Surrogate-model predictions

The W–Fe complex (W_Hf–Feᵢ) in o-HfO₂ in No. 29 was studied in ML-HSE, where its association energy (energy cost of separating the pair) for W_Hf²⁺ + Feᵢ⁺ → (W_Hf–Feᵢ)³⁺ equals -0.02 eV.

The Al–N complex (Al_C–N_C) in 4H-SiC in No. 186 was studied in estimated HSE, where its association energy (energy cost of separating the pair) for Al_C⁰ + N_C⁺ → (Al_C–N_C)⁺ equals 0.37 eV.

Within ML-estimated HSE, the Ta–Te complex (Ta_Ga–Te_N) in GaN is found to have an association energy (energy cost of separating the pair) for neutral pair from neutral constituents of 0.6 eV.